Output of a DFT surrogate for materials that may not exist (not calculations).

amorphous scandium silicon oxynitride (Si/(Sc+Si) = 0.44, N/(N+O) = 0.35) / an ML model of a learned potential / density: 3.38 g/cm³
Ca(NH3)2F2 [Imma] / ML-r2SCAN+rVV10 / bulk modulus: 33.2 GPa